Formula	Space group	Method	Result
ZnF₂	P4₂/mnm	ML-r2SCAN0	optical dielectric constant 2.20
Tl3Sb3O11	R-3	ML-r²SCAN	optical dielectric constant calculated with r2SCAN 5.26
GaInZnTe₂Se₂	C2	ML-r2SCAN and r2SCAN+rVV10	optical dielectric constant 7.92
Hf2TiAs6Pb9O30	Cm	ML-HSE	optical dielectric constant 4.37
Fe₄Co₂O₉	Pbam	ML-r2SCAN+U and PBEsol+U	optical dielectric constant 8.3
B2P3Au3Se12S3	P-1	ML-HSE	optical dielectric constant 6.08
ordered K₀.₅Na₀.₅AlTeS	C2/c	ML-r2SCAN and r2SCAN+rVV10	optical dielectric constant 4.42
Np₃MgK₄O₁₂	Im-3m	ML-HSE	optical dielectric constant 3.96
LuNiON	P4/mmm	ML-r2SCAN and PBEsol+U	optical dielectric constant 9.5
Fr₃P₂Cl₉	P-3m1	ML-r2SCAN and r2SCAN+rVV10	optical dielectric constant 3.87
YThTaO6	Pna21	ML-HSE	optical dielectric constant 4.25
Ga₆GeS₁₀	C2	ML-r²SCAN	optical dielectric constant calculated with r2SCAN 5.80
Mg₄BaTe₅	P2₁3	ML-r²SCAN	optical dielectric constant calculated with r2SCAN 5.56
Mo₂Cr₂Sc₄O₁₅	P2₁	ML-r2SCANh	optical dielectric constant 5.41
BiGaSe3	Ama2	ML-r²SCAN	optical dielectric constant 8.3
FeBaON	Pca2₁	ML-r²SCAN	optical dielectric constant 6.30